Within ML-r2SCAN with HSE06 band edges, Mg on 4H-SiC(000-1) (remark: this method failed a lab check) is found to have an electron barrier of 1.4 eV. Zr5Ge3 in P63/mcm was studied in ML-r2SCAN, where its resistivity at 300 K equals 40 μΩ cm. Within ML-RPBE, the (001) Ge2 Hf1 Li1 surface in P4/nmm is found to have an adsorption energy of C by RPBE of 3.0 eV. Within ML-r2SCAN+rVV10 and PBEsol+U, S9 Se6 W5 in P-4m2 is found to have an electronic permittivity of 9.